Machine-learning estimates, not calculations

{"formula": "zinc-blende gallium(III) phosphide", "case": "Cd hopping between interstitial positions, charge state +2", "xc": "ML-predicted DFT-r2SCAN", "migration barrier [eV]": 0.69}
{"formula": "ordered ferroelectric HZO", "case": "Ba hopping between interstitial positions, charge state +2", "xc": "estimated DFT-r2SCAN", "migration barrier [eV]": 1.89}
{"formula": "rhombohedral yttrium oxyfluoride", "case": "B hopping between interstitial positions, charge state +1", "xc": "ML-predicted DFT-HSE06", "migration barrier [eV]": 1.05}
{"formula": "4H-silicon carbide", "case": "Sn hopping between interstitial positions, charge state +4", "xc": "ML-predicted DFT-HSE06", "migration barrier [eV]": 3.59}
{"formula": "diamond-cubic carbon", "case": "diffusion of C-site Ni via C vacancies, charge state -2", "xc": "ML-DFT-HSE06", "migration barrier [eV]": 7.25}
{"formula": "diamond-cubic silicon", "case": "Zr hopping between interstitial positions, charge state +1", "xc": "ML-estimated DFT-r2SCAN", "migration barrier [eV]": 2.36}
{"formula": "zinc-blende boron arsenide", "case": "diffusion of B-site Ta via B vacancies, charge state 0", "xc": "ML-DFT-r2SCAN", "migration barrier [eV]": 3.89}
{"formula": "zircon-type ZrSiO₄", "case": "Be hopping between interstitial positions, charge state +2", "xc": "ML-estimated DFT-r2SCAN", "migration barrier [eV]": 0.37}
{"formula": "rutile stannic oxide", "case": "S hopping between interstitial positions, charge state +4", "xc": "ML-predicted DFT-HSE06", "migration barrier [eV]": 1.54}
{"formula": "zircon-type hafnium orthosilicate", "case": "Co hopping between interstitial positions, charge state +3", "xc": "surrogate DFT-HSE06", "migration barrier [eV]": 1.08}
{"formula": "α-quartz silicon dioxide", "case": "Y hopping between interstitial positions, charge state +3", "xc": "ML-predicted DFT-r2SCAN", "migration barrier [eV]": 0.53}
{"formula": "ZnSe", "sg": "F-43m", "case": "Ga migration by the interstitial mechanism, zinc-blende, charge +3", "xc": "ML-DFT-r2SCAN", "migration barrier [eV]": 1.24}